Surrogate-model predictions for possibly hypothetical materials (not first-principles results)

ML-r²SCAN+rVV10 run on cubic GaAs(100)/cubic CuCl(110) (remark: this method failed a lab check) finished: W_sep = 0.9 J m⁻²
ML-r²SCAN+rVV10 run on monoclinic Al2O3(100)/monoclinic CuAl(10-1) (remark: this method failed a lab check) finished: W_sep = 0.8 J m⁻²
ML-r²SCAN+rVV10 run on orthorhombic YSi(010)/hexagonal BeO(10-10) (remark: this method failed a lab check) finished: W_sep = 0.8 J m⁻²
ML-r²SCAN+rVV10 run on fcc Au(111)/orthorhombic La2TiO5(001) (remark: this method failed a lab check) finished: W_sep = 0.8 J m⁻²
ML-r²SCAN+rVV10 run on P61 In2Se3(10-10) on P3221 SiO2(10-11), fit 3 (remark: this method failed a lab check) finished: W_sep = 1.4 J m⁻²
ML-r²SCAN+rVV10 run on hexagonal YCuO2(11-20)/cubic C(110) (remark: this method failed a lab check) finished: W_sep = 1.5 J m⁻²
ML-r²SCAN+rVV10 run on tetragonal Ba2ZrO4(110)/tetragonal Cu2CdSiTe4(001) (remark: this method failed a lab check) finished: W_sep = 0.7 J m⁻²
ML-r²SCAN+rVV10 run on tetragonal TlInTe2(110)/cubic Nb3Sn(111) (remark: this method failed a lab check) finished: W_sep = 2.0 J m⁻²
ML-r²SCAN+rVV10 run on hexagonal YB2(11-20)/tetragonal SrS2(001), fit 2 (remark: this method failed a lab check) finished: W_sep = 2.6 J m⁻²
ML-r²SCAN+rVV10 run on hexagonal MnTe(0001)/orthorhombic MoO3(100) (remark: this method failed a lab check) finished: W_sep = 0.3 J m⁻²
ML-r²SCAN+rVV10 run on monoclinic ZrTe3(001)/rhombohedral Sb(0001) (remark: this method failed a lab check) finished: W_sep = 0.4 J m⁻²
ML-r²SCAN+rVV10 run on rutile RuO2(100)/α-B6O(10-11) (remark: this method failed a lab check) finished: W_sep = 3.8 J m⁻²
ML-r²SCAN+rVV10 run on B1 NaI(110)/orthorhombic Cu2GeTe3(010) (remark: this method failed a lab check) finished: W_sep = 0.3 J m⁻²
ML-r²SCAN+rVV10 run on cubic PbS(110)/trigonal La2O2S(0001) (remark: this method failed a lab check) finished: W_sep = 0.5 J m⁻²
ML-r²SCAN+rVV10 run on cubic ScB12(111)/cubic TaN(100) (remark: this method failed a lab check) finished: W_sep = 4.1 J m⁻²
ML-r²SCAN+rVV10 run on P63/mmc MoSe2(0001) on P213 CoSi(110), fit 3 (remark: this method failed a lab check) finished: W_sep = 0.6 J m⁻²
ML-r²SCAN+rVV10 run on R-3m Sb(0001) on Pnnm CaBr2(110), fit 2 (remark: this method failed a lab check) finished: W_sep = 0.1 J m⁻²
ML-r²SCAN+rVV10 run on cubic Ba2MgWO6(110)/orthorhombic NbB(010) (remark: this method failed a lab check) finished: W_sep = 2.2 J m⁻²
ML-r²SCAN+rVV10 run on tetragonal Ta2B(101)/rhombohedral Ba3As2O8(0001) (remark: this method failed a lab check) finished: W_sep = 1.3 J m⁻²
ML-r²SCAN+rVV10 run on fcc Au(100)/orthorhombic BaBr2(001), fit 2 (remark: this method failed a lab check) finished: W_sep = 0.5 J m⁻²
ML-r²SCAN+rVV10 run on tetragonal GeO2(110)/orthorhombic BaCeO3(001) (remark: this method failed a lab check) finished: W_sep = 2.0 J m⁻²
ML-r²SCAN+rVV10 run on P4/mbm Nb3Si2(100) on Fd-3m PrMg2(100), fit 2 (remark: this method failed a lab check) finished: W_sep = 2.7 J m⁻²
ML-r²SCAN+rVV10 run on rhombohedral RbYS2(10-14)/cubic GaSb(110) (remark: this method failed a lab check) finished: W_sep = 0.4 J m⁻²
ML-r²SCAN+rVV10 run on trigonal MgAl2C2(0001)/cubic SrS(100), fit 2 (remark: this method failed a lab check) finished: W_sep = 0.5 J m⁻²